NbAlO₄ (P2₁, no. 4) was studied in ML-r2SCAN+U, where its estimated least direct gap slope with log volume equals -1.1 eV.

Within ML-r2SCAN+rVV10, SnI2Br2 (C2) is found to have an estimated least direct gap slope with log volume of 2.0 eV.

Mg2Sn (Fm-3m) was studied in ML-DFT (r2SCAN), where its estimated least direct gap slope with log volume equals -1.5 eV.

RaLa2O4 (R3c) was studied in ML-DFT (r2SCAN), where its estimated least direct gap slope with log volume equals -0.7 eV.

CaPbF₄ (R3̄m, no. 166) was studied in ML-DFT (r2SCAN), where its estimated least direct gap slope with log volume equals -1.1 eV.

Within ML-r2SCAN+U, Pb2TaVO6 (I4/m) is found to have an estimated least direct gap slope with log volume of 1.9 eV.

SiOS (Pbca, no. 61) was studied in ML-r2SCAN+rVV10, where its estimated least direct gap slope with log volume equals 1.7 eV.

Within ML-r2SCAN+rVV10, RuRb₂Br₆ (C2/m, no. 12) is found to have an estimated least direct gap slope with log volume of 0.7 eV.

Zn₂LaBa₂PS₄O₁₈ (Ama2, no. 40) was studied in ML-DFT (r2SCAN), where its estimated least direct gap slope with log volume equals -4.1 eV.

Na₆Te₂O₈ClF (Cc, no. 9) was studied in ML-DFT (r2SCAN), where its estimated least direct gap slope with log volume equals -1.8 eV.

AlHfRbF₈ (P1̄, no. 2) was studied in ML-DFT (r2SCAN), where its estimated least direct gap slope with log volume equals -2.6 eV.

CoMn₄Ca₂Si₂O₁₃ (R3, no. 146) was studied in ML-r2SCAN+U, where its estimated least direct gap slope with log volume equals 1.3 eV.

Within ML-DFT (r2SCAN), Ca4SF6 (P42/nmc) is found to have an estimated least direct gap slope with log volume of -3.4 eV.

Within ML-r2SCAN+rVV10, RbO₂F₂ (P1̄, no. 2) is found to have an estimated least direct gap slope with log volume of 0.2 eV.

Within ML-r2SCAN+rVV10, Nb₂Tl₅S₄Cl₉ (Immm, no. 71) is found to have an estimated least direct gap slope with log volume of 1.7 eV.

Within ML-DFT (r2SCAN), TaLaNaRbO₅ (P4/nmm, no. 129) is found to have an estimated least direct gap slope with log volume of -0.8 eV.

Ag2Rh2HfS6 (Imma) was studied in ML-DFT (r2SCAN), where its estimated least direct gap slope with log volume equals 0.8 eV.

Within ML-DFT (r2SCAN), Ca2TiS4 (P21/m) is found to have an estimated least direct gap slope with log volume of 1.4 eV.

Gd₂LaI₄Cl₂ (P6₃/mmc, no. 194) was studied in ML-r2SCAN+rVV10, where its estimated least direct gap slope with log volume equals 0.1 eV.

Sn₂Mg₆Si (P3̄m1, no. 164) was studied in ML-DFT (r2SCAN), where its estimated least direct gap slope with log volume equals 0.0 eV.

Within ML-r2SCAN+rVV10, HfCu₂BaS₄ (P6̄2c, no. 190) is found to have an estimated least direct gap slope with log volume of 1.5 eV.

Fr₃HI₂ (P3̄m1, no. 164) was studied in ML-r2SCAN+rVV10, where its estimated least direct gap slope with log volume equals -1.2 eV.

Within ML-r2SCAN+U, CoCa₂SrF₈ (P2/m, no. 10) is found to have an estimated least direct gap slope with log volume of -0.4 eV.